ML-r2SCAN+rVV10, without spin-orbit coupling, over all directions gives HfZr7Ni23O39 in C2 an electron effective mass of 5 m0.

ML-r2SCAN predicts that PtBr₂F₈ in P2₁/c, monoclinic has an electron effective mass of 5 m0.

ML-HSE06 with spin-orbit coupling where it matters predicts that InBiTl₂Br₆ in R3, rhombohedral has an electron effective mass of 0.8 m0.

ML-r2SCAN predicts that PbHf₃Ca₆Sr₂O₁₆ in P1̄, triclinic has an electron effective mass of 0.8 m0.

ML-r2SCAN predicts that Be₂FrCs₃H₈ in P3̄m1, trigonal has an electron effective mass of 0.7 m0.

ML-r2SCAN gives Ca₃Ge₂B₆O₁₆ in P1̄, triclinic an electron effective mass of 0.7 m0.

ML-r2SCAN+U gives Mo₃Fe₂Nd₃O₁₄ in I4₁md, tetragonal an electron effective mass of 3 m0.

ML-r2SCAN gives TiIn₃Ag₃S₈ in R3̄m, rhombohedral an electron effective mass of 1.3 m0.

ML-r2SCAN predicts that Ag23Au(PO4)8 in I-4 has an electron effective mass of 0.6 m0.

ML-r2SCAN+rVV10 gives S16H16Cl2GaNO3 in P-1 an electron effective mass of 7 m0.

ML-r2SCAN+U+rVV10 predicts that ZrMnRbF₇ in Cmcm, orthorhombic has an electron effective mass of 19 m0.

ML-r2SCAN predicts that PaLi₅O₅ in C2/m, monoclinic has an electron effective mass of 8 m0.

ML-r2SCAN+rVV10 gives Cu₆As₄S₉ in Pbcn, orthorhombic an electron effective mass of 0.9 m0.

ML-r2SCAN+U gives BaYCuCoO5 in P4/nmm an electron effective mass of 1.1 m0.

ML-r2SCAN+U predicts that W₂La₂O₉ in P2₁/c, monoclinic has an electron effective mass of 4 m0.

ML-r2SCAN+rVV10 predicts that Hg₃ZrTe₆Se₂ in Pccm, orthorhombic has an electron effective mass of 0.3 m0.

ML-r2SCAN predicts that Y₈CsFr₇O₂₄ in C2/c, monoclinic has an electron effective mass of 1.2 m0.

ML-r2SCAN predicts that AcAs3N6 in Ibam has an electron effective mass of 0.4 m0.

ML-r2SCAN gives GdNaRb₂F₆ in Fm3̄m, cubic an electron effective mass of 8 m0.

ML-r2SCAN+rVV10 gives PO3 in P-1 an electron effective mass of 4 m0.

ML-r2SCAN+rVV10 predicts that Rb8Dy2Hg3Se10 in C2/m has an electron effective mass of 0.3 m0.

ML-r2SCAN+rVV10 gives Tl₃Y₆Cs₃Se₄S₈ in Cm, monoclinic an electron effective mass of 0.9 m0.

ML-r2SCAN+U predicts that VAl₃O₆ in P1, triclinic has an electron effective mass of 18 m0.

ML-r2SCAN+rVV10 gives YLaSrS₂O₃ in Cmme, orthorhombic an electron effective mass of 0.7 m0.